Machine-learning estimates, not calculations

InGaZnO4 [P2/m], B on In's site next to Ca on Ga's site, an ordered alloy by ML-predicted HSE (remark: shallow levels aren't counted) → (0/-) CTL above the VBM 0.97 eV
wurtzite gallium mononitride, Ge–Ti defect pair (Ge_Ga–Ti_Ga) by ML-predicted HSE (remark: shallow levels aren't counted) → (2+/+) CTL above the VBM 2.37 eV
α-Al2O3 [R-3c], Mg on Al's site next to Nb on Al's site by surrogate HSE (remark: shallow levels aren't counted) → (-/2-) CTL above the VBM 7.51 eV
cubic zinc monoselenide, N–O defect pair (N_Se–O_i) by ML-estimated HSE (remark: shallow levels aren't counted) → (+/0) CTL above the VBM 0.02 eV
zinc-blende SiGe [F-43m], La on Ge's site next to interstitial Ni, an ordered alloy by estimated HSE (remark: shallow levels aren't counted) → (0/-) CTL above the VBM 0.72 eV
α-quartz germanium(IV) oxide [P3121], Li–Cr defect pair (Li_Ge–Cr_i) by ML-HSE (remark: shallow levels aren't counted) → (-/2-) CTL above the VBM 4.07 eV
wurtzite aluminium nitride, Fe–Si defect pair (Fe_Al–Si_N) by estimated HSE (remark: shallow levels aren't counted) → (3+/2+) CTL above the VBM 0.86 eV
bixbyite diindium trioxide, Mn–Zr defect pair (Mn_In–Zr_In) by ML-HSE (remark: shallow levels aren't counted) → (2+/+) CTL above the VBM 1.1 eV
α-quartz SiO2 [P3221], Al on Si's site next to interstitial vanadium (V, which isn't a vacancy) by estimated HSE (remark: shallow levels aren't counted) → (2+/+) CTL above the VBM 0.07 eV
diamond-cubic germanium, N–Ni defect pair (N_Ge–Ni_i) by ML-HSE (remark: shallow levels aren't counted) → (+/-) CTL above the VBM 0.15 eV
ZB indium monophosphide, Sb–P defect pair (Sb_In–P_i) by surrogate HSE (remark: shallow levels aren't counted) → (3+/2+) CTL above the VBM 0.03 eV
monoclinic zirconium(IV) oxide [P21/c], Fe–Sn defect pair (Fe_Zr–Sn_Zr) by ML-predicted HSE (remark: shallow levels aren't counted) → (0/-) CTL above the VBM 1.28 eV
beta-trisilicon tetranitride, P–Zr defect pair (P_N–Zr_Si) by ML-estimated HSE (remark: shallow levels aren't counted) → (+/0) CTL above the VBM 1.27 eV
monoclinic hafnium(IV) oxide [P21/c], B–Ta defect pair (B_Hf–Ta_Hf) by ML-predicted HSE (remark: shallow levels aren't counted) → (-/2-) CTL above the VBM 5.07 eV
ordered Hf0.5Zr0.5O2 [Pc], In–N defect pair (In_Zr–N_O), an ordered alloy by ML-estimated HSE (remark: shallow levels aren't counted) → (3+/2+) CTL above the VBM 1.48 eV
diamond cubic elemental silicon [Fd-3m], Co–Si defect pair (Co_i–Si_i) by ML-HSE (remark: shallow levels aren't counted) → (+/0) CTL above the VBM 0.56 eV
3C-carborundum, P–S defect pair (P_C–S_C) by surrogate HSE (remark: shallow levels aren't counted) → (3+/2+) CTL above the VBM 1.89 eV
wurtzite ZnO [P63mc], Sn on Zn's site next to interstitial Cl by estimated HSE (remark: shallow levels aren't counted) → (3+/+) CTL above the VBM 1.87 eV
calcium difluoride [Fm-3m], C–C defect pair (C_Ca–C_F) by surrogate HSE (remark: shallow levels aren't counted) → (+/0) CTL above the VBM 5.08 eV
CuAu-I ordered In0.5Ga0.5As, Mg–Zn defect pair (Mg_Ga–Zn_Ga), an ordered alloy by ML-HSE (remark: shallow levels aren't counted) → (0/-) CTL above the VBM 0.04 eV
cubic yttrium sesquioxide [Ia-3], Nb–Cu defect pair (Nb_Y–Cu_i) by ML-estimated HSE (remark: shallow levels aren't counted) → (2+/+) CTL above the VBM 3.72 eV
rutile titanium(IV) oxide [P42/mnm], Te–Zr defect pair (Te_O–Zr_Ti) by surrogate HSE (remark: shallow levels aren't counted) → (4+/2+) CTL above the VBM 1.04 eV
cubic scandium sesquioxide [Ia-3], complex formed by a substitutional Sr impurity at the Sc site and vanadium in an interstitial position by estimated HSE (remark: shallow levels aren't counted) → (2+/+) CTL above the VBM 2.61 eV
A-lanthanum sesquioxide, Cr–Li defect pair (Cr_i–Li_i) by ML-HSE (remark: shallow levels aren't counted) → (4+/3+) CTL above the VBM 1.77 eV